Output of a DFT surrogate for real and hypothetical materials

| Crystal | Space group | System | Functional | Remark | Result |
|---|---|---|---|---|---|
| NiBr₂ bilayer (space group No. 166) | - | - | ML-r2SCAN+rVV10 | this method failed a lab check | work of separation 0.220 J/m² |
| CuRhO₂(01-12)/Ge(100), coincidence cell 3 | - | - | ML-r2SCAN+rVV10 with HSE06 band edges | - | valence offset (film less substrate) -1.22 eV |
| BaTiO₃/Sr₀.₅Ca₀.₅Sn₀.₂₅Ti₀.₇₅O₃ interface, (001) orientation, at the in-plane lattice constant of YInO₃ | - | - | an ML model of a dielectric-dependent hybrid + SOC | this method failed a lab check | hole barrier from the first layer into the second 0.36 eV |
| SrAg₂SiSe₄(010) surface | I222, No. 23 | from the bulk band edges | ML-DFT-HSE06 | - | ionization potential 4.86 eV |